* TiNi2Ga on a β-Ga2O3(100) substrate: ML-r²SCAN with HSE06 band edges (remark: this method failed a lab check) Schottky barrier height for electrons 0.1 eV
* MoP on an InAlAs2(110) substrate: ML-r²SCAN with HSE06 band edges (remark: this method failed a lab check) Schottky barrier height for electrons 0.5 eV